ML-r2SCAN+rVV10 with HSE06 band edges gives 1L BiOBr on a Ta2Se electrode (remark: this method failed a lab check) an electron barrier of -0.4 eV.

ML-r2SCAN+rVV10 predicts that the (11-20) surface of Rb3TlBr4 (space group R-3m) has a surface energy of 0.2 J/m2.

ML-r2SCAN+rVV10 predicts that WO3 (010) (monoclinic tungsten trioxide type) with a Ga (010) overlayer (remark: this method failed a lab check) has a work of separation of 0.8 J/m².

ML-r2SCAN+rVV10 with HSE06 band edges predicts that 1L PtS2 on an Au (111) electrode (remark: this method failed a lab check) has an electron barrier of 0.9 eV.

ML-r2SCAN predicts that K6PoO6 (space group No. 148) has a hole mass of 17 m_e.

ML-r2SCAN+rVV10 with HSE06 band edges gives Nb2O5 (110) (B-type pentoxide type) with a V (110) overlayer an electron barrier of 0.2 eV.

ML-r2SCAN+rVV10 gives monolayer α-In2Se3 (octahedral In down) on Ir(111) a unrelaxed work of separation of 1.6 J/m².

ML-r2SCAN+rVV10 with HSE06 band edges predicts that a film of cubic PbSe (111) on cubic LiI (100) has a valence offset (film less substrate) of 2.2 eV.